Estimated by a model fitted to DFT

formula & method & remark & W$_{sep}$ [J/m²] \\
\hline
Lu$_2$Sn$_2$O$_7$(110) with an Yb(110) overlayer & ML-estimated r2SCAN+rVV10 & this method failed a lab check: work of separation & 3.49 \\
AlB2-type YSi$_2$(10-10) with a Bi$_2$Ir$_2$O$_7$(110) overlayer & ML-estimated r2SCAN+rVV10 & - & 3.06 \\
TaNi$_2$(112) with an YPt$_3$(100) overlayer & ML-estimated r2SCAN+rVV10 & - & 5.57 \\
TiAlN$_2$(110) [rock salt (100)] with a TaMoN(001) overlayer & ML-estimated r2SCAN+rVV10 & - & 3.05 \\
NaYS$_2$(10-14) with an Au$_2$O$_3$(110) overlayer & ML-estimated r2SCAN+rVV10 & - & 2.54 \\
Pm-3m CoGa(110) on Pnma Pt3Ge2(100) & ML-estimated r2SCAN+rVV10 & - & 2.98 \\
hexagonal C(0001) with a Zr(10-11) overlayer & ML-estimated r2SCAN+rVV10 & - & 1.49 \\
HfTe₂(0001)/LiCoO₂(10-14) interface & ML-estimated r2SCAN+rVV10 & this method failed a lab check: work of separation & 0.43 \\
La$_3$TaO$_7$(110) with a MoP(10-10) overlayer & ML-estimated r2SCAN+rVV10 & this method failed a lab check: work of separation & 1.34 \\
RbNdS$_2$(10-11) with a NbP(103) overlayer & ML-estimated r2SCAN+rVV10 & this method failed a lab check: work of separation & 0.48 \\
Pnma Ni2Si(101) on I41/amd YSi2(001) & ML-estimated r2SCAN+rVV10 & - & 3.05 \\
ScB$_2$(0001) with an YB$_{12}$(111) overlayer & ML-estimated r2SCAN+rVV10 & - & 7.32 \\
P6222 TaGe2(10-10) on P63/m Nb3S4(10-10) & ML-estimated r2SCAN+rVV10 & - & 2.42 \\
Si-terminated Mo$_3$Si(110)–Mg(0001) interface & ML-estimated r2SCAN+rVV10 & this method has passed no lab check, and failed one on pairs that react & 2 \\
CrSb(10-10) with a TiTe$_2$(0001) overlayer & ML-estimated r2SCAN+rVV10 & - & 0.28 \\
IrSi(010) with a MnPt(110) overlayer & ML-estimated r2SCAN+rVV10 & - & 3.57 \\